tetragonal Ti2Zn (space group I-4m2, #119), Zn_Ti + Ti_Zn antisite pair, charge: 0
functional: ML-DFT-r2SCAN
energy cost of swapping two nearby atoms: 0.72 eV

KAlO2 (space group P63/mmc), K and Al on each other's sites, charge: 0
functional: ML-DFT-r2SCAN
energy cost of swapping two nearby atoms: 6.54 eV

δ1-LiZnPO4, Zn_P + P_Zn antisite pair, charge: 0
functional: ML-DFT-r2SCAN
energy cost of swapping two nearby atoms: 4.30 eV

tetragonal Th2GaSnN2 (space group P4/nmm, #129), Sn_Th + Th_Sn antisite pair, charge: 0
functional: ML-DFT-r2SCAN
energy cost of swapping two nearby atoms: 5.32 eV